ML estimates for possibly hypothetical materials.

[ML-DFT-HSE06] Pb(OH)Cl (space group Pnma): electronic dielectric constant = 4.14
[ML-DFT-HSE06] amorphous Sb62Al38 oxynitride with 18% N (remark: a learned potential made the glass): estimated band gap including tail states = 3.07 eV